Br1 F1 Sn1 (space group Pna2₁) by ML-r2SCAN shifted to the HSE06 gap -> constringence 14.8
Ce2 K3 La1 S6 (space group C2/m) by ML-r2SCAN+rVV10 shifted to the HSE06 gap -> constringence 25.0
C₂H₈N₁₀S₄ (space group P2₁/c) by ML-r2SCAN+rVV10 shifted to the HSE06 gap -> constringence 19.5
Al1 I4 In1 (space group I4̄) by ML-r2SCAN+rVV10 shifted to the HSE06 gap -> constringence 13.8
Na2La2Tl2S4O17 (space group Iba2) by ML-r2SCAN shifted to the HSE06 gap -> constringence 47.5
KCuCl2 (space group R-3m) by ML-r2SCAN+rVV10 shifted to the HSE06 gap -> constringence 41.0
As2 Cd1 H4 O4 (space group C2/c) by ML-r2SCAN+rVV10 shifted to the HSE06 gap -> constringence 36.3
Ag1 C2 In1 O6 (space group C2/c) by ML-r2SCAN shifted to the HSE06 gap -> constringence 49.2
GaH₄C₆O₃ (space group P1̄) by ML-r2SCAN+rVV10 shifted to the HSE06 gap -> constringence 22.9
F1 O2 Sb1 Sr1 (space group Cmcm) by ML-r2SCAN shifted to the HSE06 gap -> constringence 28.2
Bi2 Mg1 S4 (space group C2/m) by ML-r2SCAN+rVV10 shifted to the HSE06 gap -> constringence 7.5
Ca1 Co2 O12 Si4 (space group C2) by ML-r2SCAN+U shifted to the HSE06 gap -> constringence 13.4
Cr1 Fe2 O6 (space group Pbcn) by ML-r2SCAN+U shifted to the HSE06 gap -> constringence 5.52
K1 O4 Ru1 Tl1 (space group P1̄) by ML-r2SCAN+rVV10 shifted to the HSE06 gap -> constringence 7.3
Au2Hf(PO4)2 (space group P-3) by ML-r2SCAN shifted to the HSE06 gap -> constringence 33.8
KTiBr3 (space group P1) by ML-r2SCAN+U+rVV10 shifted to the HSE06 gap -> constringence 18.0
Br4 C9 Si3 Tl8 (space group P4/mbm) by ML-r2SCAN shifted to the HSE06 gap -> constringence 9.4
As3 Cr1 Cs2 O10 (space group P2₁/c) by ML-r2SCAN+U shifted to the HSE06 gap -> constringence 45.8
Ca1 F2 Se1 Sr1 (space group P4mm) by ML-r2SCAN+rVV10 shifted to the HSE06 gap -> constringence 22.0
Zr3SiO8 (space group I-42m) by ML-r2SCAN shifted to the HSE06 gap -> constringence 41.9
BaNdCl5 (space group C2/c) by ML-r2SCAN+rVV10 shifted to the HSE06 gap -> constringence 37.9
Ag1 Ge3 Li3 O10 Y2 (space group P1̄) by ML-r2SCAN shifted to the HSE06 gap -> constringence 30.5
Rb2 S3 Se1 Y2 (space group P3m1) by ML-r2SCAN+rVV10 shifted to the HSE06 gap -> constringence 14.8
Cs1 O7 P2 V1 (space group P2₁/c) by ML-r2SCAN+U shifted to the HSE06 gap -> constringence 41.0
Hf2 N2 O9 Ti4 (space group P1̄) by ML-r2SCAN shifted to the HSE06 gap -> constringence 14.1
C15H17N5S2 (space group P-1) by ML-r2SCAN+rVV10 shifted to the HSE06 gap -> constringence 14.2
Cd1 Lu1 Rb1 S3 (space group Cmcm) by ML-r2SCAN+rVV10 shifted to the HSE06 gap -> constringence 17.2
Br6 Cl1 Rb1 (space group P1) by ML-r2SCAN+rVV10 shifted to the HSE06 gap -> constringence 6.4
In1 N3 O9 (space group P2₁/c) by ML-r2SCAN+rVV10 shifted to the HSE06 gap -> constringence 40.5
Bi2 Cl12 Fr1 K4 Rb1 (space group P2/c) by ML-r2SCAN shifted to the HSE06 gap with spin–orbit coupling -> constringence 16.5
Au3 Co3 F18 Na1 V1 (space group P1̄) by ML-r2SCAN+U shifted to the HSE06 gap -> constringence 6.8
Ca1 Ge2 O6 Zn1 (space group C2/c) by ML-r2SCAN shifted to the HSE06 gap -> constringence 46.0